Surrogate-model predictions

Within estimated HSE06 hybrid DFT, a B atom occupying a C lattice site complexed with a Cd atom occupying a C lattice site in 4H-CSi (space group P6_3mc) is found to have an association energy (energy released on pairing) for p-type limit, EF = Ev of 1.26 eV.